Machine-learning estimates, not calculations

tetragonal CuMnAs(001) deposited on C15 YRh2(111) was studied in surrogate r2SCAN+rVV10, where its work of separation equals 3.32 J/m².
Within surrogate r2SCAN+rVV10, P6/mmm YSi2(11-20) on Fm-3m Ir(111) is found to have a work of separation of 3.89 J/m².